{"compound": "Zn₄Sc₃Li", "space_group": "Im3̄m, cubic", "method": "ML-r2SCAN", "formation energy [eV per atom]": -0.33}